Source of all values: a machine-learned model estimating the named method's output, not calculations or measurements. Some random noise has been added.

Checked the surrogate r2SCAN segregation energy (negative when the best interface site is more stable than a site inside the semiconductor) for interstitial Pd at the junction of NbAl3 and Si(001) (remark: an idealized interface) and got -1.8 eV.
Here the energy of segregation (dopant at the optimal interface site minus dopant in the semiconductor) for one Co atom in an interstitial position at the Si(111) face beneath a layer of Nb3Ir (remark: an idealized interface) is given by surrogate r2SCAN as -1.8 eV.
Turning to TiSi2 on Ge(001) with the Al-on-Ge substitution at the interface (remark: an idealized interface), the surrogate r2SCAN segregation energy (dopant energy at the best interface site minus that inside the semiconductor) amounts to about -0.9 eV.
Using surrogate r2SCAN, we find that the segregation energy (final minus initial energy as the dopant leaves the semiconductor interior for the best interface site) for an interstitial H atom sitting between the V3Si (A15) film and the SiGe(110) surface (remark: an idealized interface) is -1.55 eV.
Going by surrogate r2SCAN, the segregation energy (minimum dopant energy over interface sites minus its energy within the semiconductor) for amorphous Ga0.9Al0.1O1.5 on Si(001) with B occupying one Si site at the interface (remark: an idealized interface; a learned potential made the glass) should be about -0.11 eV.
Note that the surrogate r2SCAN segregation energy (best interface site versus semiconductor bulk, negative values favour pile-up) for a single Na interstitial at the junction of Co and SiGe(110) (remark: an idealized interface) is -1.10 eV.
Our surrogate r2SCAN estimate of the dopant segregation energy for a single Au interstitial in the interfacial region of Zr2Rh/Ge(111) (remark: an idealized interface) is about -3.4 eV.
If surrogate r2SCAN is used for interstitial N at the interface between VRh3 and Si(111) (remark: an idealized interface), the resulting segregation energy per atom (most stable interface position minus a position inside the semiconductor) is -1.3 eV.
For the interface segregation energy for the Be/Ge(111) heterointerface hosting an extra Sc atom between lattice sites (remark: an idealized interface), the surrogate r2SCAN value is -1.44 eV.
Surrogate r2SCAN puts the segregation energy (minimum dopant energy over interface sites minus its energy within the semiconductor) for the Mg (hcp)/Ge(001) interface with Sc at an interstitial site (remark: an idealized interface) at -0.92 eV.
Q: What is the surrogate r2SCAN segregation energy per dopant atom for an interstitial Cu atom where TiNi2Ga meets SiGe(001) (remark: an idealized interface)? A: -1.48 eV.
This section concerns the Ga_Si substitutional defect in the interfacial region of ScPd3/Si(001) (remark: an idealized interface), whose interface segregation energy (lowest-energy interface site minus semiconductor bulk site) in surrogate r2SCAN is about -0.68 eV.
Checked the surrogate r2SCAN segregation energy (final minus initial energy as the dopant leaves the semiconductor interior for the best interface site) for the TiSi/SiGe(001) heterointerface hosting the Nb interstitial (remark: an idealized interface) and got about -2.5 eV.
